Surrogate-model predictions

With ML-estimated r2SCAN+rVV10, we obtain for the Ca(001)/Y<sub>2</sub>Si<sub>2</sub>O<sub>7</sub>(110) interface (remark: this method failed a lab check: a work of adhesion's change between two substrates) a work of separation of 1 J/m^2.

Calculations on Mo<sub>2</sub>C(111)/AlN(10-10) with ML-estimated r2SCAN+rVV10 (remark: this method failed a lab check: work of separation) yield a work of separation of 2.44 J/m^2.